Estimates, from a fitted model

Table. ML-estimated C12 [GPa].
Ba0.4Hg0.6 22.7
RuS0.05O1.95 218
Fe1.76Cu0.24O3 154
In8Cu5 (I-43m) 55
Zn0.05Fe0.95 (Im-3m) 121
LaAlCu2 56
Li2.4Mg1.6Pt3Si 93
Zr2Sn 88